Surrogate-model predictions

Formula & Case & Theory & Result \\
\hline
3C-SiC & As replacing a C atom next to Be replacing a Si atom & surrogate HSE06 & binding energy (positive if they attract) (As_C(+1) + Be_Si(-1) → As_C–Be_Si(0)) 1.54 eV \\
β-Si3N4 & one La atom in place of a host Si atom as a nearest neighbour of La on the Si sublattice & ML-HSE06 & defect-pair binding energy for La_Si(+1) + La_Si(+1) → La_Si–La_Si(+2) 0.8 eV \\